Y6In4Ga2C3 (space group Pm-3m), Ga–Y exchange defect, charge: 0 | ML-DFT-r2SCAN | energy cost of swapping two nearby atoms: 3.12 eV
Fe2O(TaO4) (space group C2/c) | ML-GW (G₀W₀@HSE06) | estimated band gap: 1.38 eV
melt-quenched amorphous Zr0.74Sr0.16Si0.1O1.84 | ML-DFT-r2SCAN (remark: a learned potential made the glass) | DC dielectric constant: 19.0
YInO3 (10-10)/SiC (100) (F-43m) heterointerface | ML-r2SCAN+rVV10 with HSE06 band edges | valence band lineup (YInO3 measured from SiC): -2.04 eV